Predictions of a model fitted to DFT for materials that may not exist (not first-principles results).

We ran ML-TASK on FeGa$_{3}$O$_{6}$ (C2/m) and found that its estimated VBM–CBM gap is 2.17 eV.

We ran ML-r2SCAN meta-GGA on Si2B11P (Cm) and found that its isotope-pure κ$_{ph}$ at T = 300 K, averaged over directions (BTE, r2SCAN) is 117 W/(m·K).

When Au(001) on an antifluorite-structured Na$_{2}$O(111) substrate is calculated with ML-r2SCAN+rVV10 (remark: this method failed a lab check), the interfacial cleavage energy is 0.69 J m-2.

We ran ML-r2SCAN+rVV10 on Fm-3m SrF2(111) on R-3m GeSb2Te4(0001) (remark: this method failed a lab check) and found that its work of separation (WoS) is 0.23 J m-2.

We ran ML-r2SCAN meta-GGA on Sr$_{2}$P$_{2}$S$_{7}$ (Ima2) (remark: without LO-TO splitting) and found that its top zone-centre optical mode is 619 cm-1.

When an orthorhombic Co$_{2}$Si(001)/cubic BaSe(100) stack is calculated with ML-r2SCAN+rVV10 with HSE06 band edges (remark: this method failed a lab check), the Schottky barrier to the conduction band is 0.66 eV.

When La$_{6}$FeIr$_{2}$Ga (R3) is calculated with ML-r2SCAN meta-GGA, the modulus of elasticity in shear is 13.4 GPa.

When Nd on the Ga site ($\mathrm{Nd_{Ga}}$) in AgCd$_{2}$GaS$_{4}$ (Cc) (under the most favorable growth conditions for the defect) is calculated with ML-r2SCAN+rVV10 with HSE06 band edges (remark: further charges may be stable), the defect formation enthalpy with the Fermi energy at midgap is 1.39 eV.